These calculated values have been blurred a little, so none is exact

approximate HSE06 gives Ba on the Hf sublattice as a nearest neighbour of a single Lu atom replacing Hf in monoclinic HfO2 in P21/c (remark: the host may rearrange around Ba_Hf–Lu_Hf(0); the host may rearrange around Ba_Hf(+1); a lower state of Ba_Hf(+1) may be missing) a Fermi-level-dependent binding energy at the host's own trapped hole's level of 0.17 eV.

approximate HSE06 gives B on C's site next to Cl on C's site in 4H-SiC a charge-neutral pair binding energy of 2.93 eV.

approximate HSE06 predicts that the Sr_Hf-Ta_Hf pair in Hf0.5Zr0.5O2 in hafnia's polar orthorhombic form, with Hf and Zr in alternate (001) planes has a neutral complex dissociation energy of 3.91 eV.

approximate HSE06 gives the Y_Al-H_i complex in α-Al2O3 a defect-pair binding energy for Y_Al(0) + H_i(+1) → Y_Al–H_i(+1) of 0.16 eV.

approximate HSE06 gives a complex of C substituting for S and Cl at a S site in 2H-MoS2 in P63/mmc a binding energy of the neutral pair of 1.26 eV.

approximate HSE06 gives interstitial C beside substitutional P on the Si sublattice in diamond cubic Si in Fd-3m a binding energy with pair and constituents neutral of 1.59 eV.